ML-DFT (r2SCAN) predicts that LiTlHfF6 [P-31c] has an electronic permittivity by r2SCAN of 2.33.
ML-DFT (r2SCAN) gives LiYMo₂O₈ (lithium yttrium molybdate) [P-1, No. 2] an electronic permittivity of 3.81.
ML-DFT (r2SCAN) gives Sr₂InSbO₆ [P2₁/c, No. 14] an electronic permittivity by r2SCAN of 3.90.
ML-r²SCAN and PBEsol+U predicts that Sr₃Cu₂Fe₂O₅Se₂ [I4/mmm, No. 139] has an electronic permittivity of 7.90.
ML-hybrid DFT (HSE06) gives Y₁₄Ni₁₇MoO₄₁ [Fmmm, No. 69] an electronic permittivity of 4.55.
ML-DFT (r2SCAN) predicts that BaGe₂ (barium digermanide) [P4₃2₁2, No. 96] has an electronic permittivity by r2SCAN of 17.4.
ML-r²SCAN+U+rVV10 and HSE06 gives IrF₅ (iridium pentafluoride) [Pbcm, No. 57] an electronic permittivity of 3.12.
ML-DFT (r2SCAN) predicts that Li3AlHfO5 [P21] has an electronic permittivity of 3.22.